Surrogate-model predictions

Crystal & Method & Remark & Ideal work of separation [J/m2] \\
\hline
tetragonal SnO(001) covered by β-Mg$_{2}$Si(110) & surrogate r²SCAN+rVV10 & - & 0.41 \\
Pm-3m ZrRu(100) on Pnnm Zr2Se(010) & surrogate r²SCAN+rVV10 & - & 4.13 \\
spinel Co$_{3}$O$_{4}$(100) covered by orthorhombic InGaN$_{2}$(100) [wurtzite (11-20)] & surrogate r²SCAN+rVV10 & - & 2.91 \\
Sb(0001) on Al-terminated 211 MAX-structured Ti$_{2}$AlC(0001) & surrogate r²SCAN+rVV10 & this method has passed no lab check, and failed one on pairs that react & 0.82 \\
orthorhombic Ta$_{3}$N$_{5}$(001) covered by α-SrUO$_{4}$(01$\bar{1}$2) & surrogate r²SCAN+rVV10 & - & 1.54 \\
fcc Cu(111) covered by orthorhombic PtSi(101) & surrogate r²SCAN+rVV10 & - & 3.01 \\
cuprite Cu$_{2}$O(111) covered by zircon-type TbVO$_{4}$(110) & surrogate r²SCAN+rVV10 & - & 1.25 \\
Ir(001) on ZrSi(210) (FeB structure) & surrogate r²SCAN+rVV10 & this method has passed no lab check, and failed one on pairs that react & 5.15 \\
cubic BAs(110) covered by spinel Co$_{3}$O$_{4}$(110) & surrogate r²SCAN+rVV10 & - & 1.99 \\
rhombohedral Ba$_{3}$As$_{2}$O$_{8}$(0001) covered by tetragonal InGaP$_{2}$(100) [zincblende (110)] & surrogate r²SCAN+rVV10 & - & 0.3 \\
MoSi2-type TaNi$_{2}$(112) covered by B2 HoRh(110) & surrogate r²SCAN+rVV10 & - & 3.48 \\
Fm-3m PaAs(100) on Pm-3m Ni3Si(111) & surrogate r²SCAN+rVV10 & - & 3 \\
Pb(001) on rock salt-structured VC(110) & surrogate r²SCAN+rVV10 & this method has passed no lab check, and failed one on pairs that react & 1.74 \\
cubic Ba$_{3}$SnO(110) covered by CsCl-type TbZn(100) & surrogate r²SCAN+rVV10 & - & 1.2 \\
Rh(111) on N-terminated ε-Fe2N-structured Ta$_{2}$N(11$\bar{2}$1) & surrogate r²SCAN+rVV10 & this method has passed no lab check, and failed one on pairs that react & 3.52 \\
P42/nmc Nb4O5(201) on P213 RhSi(111) & surrogate r²SCAN+rVV10 & - & 2.47 \\